Output of a DFT surrogate for known or invented materials (not calculations).

At the ML-r2SCAN meta-GGA level, hexagonal Sr₃InO₂ [No. 194] shows a plasmonic quality factor −ε_1/ε_2 at 633 nm of 0.4.

According to ML-r2SCAN meta-GGA, rhombohedral Ti₂Cr₂C₃ [No. 166] has a plasmonic quality factor −ε_1/ε_2 at 633 nm of 0.0.

At the ML-r2SCAN meta-GGA level, cubic NbEr₃ [No. 225] shows a plasmonic quality factor −ε_1/ε_2 at 633 nm of 0.2.

At the ML-r2SCAN meta-GGA level, PdPt5 [Immm] shows a plasmonic quality factor −ε_1/ε_2 at 633 nm of 1.2.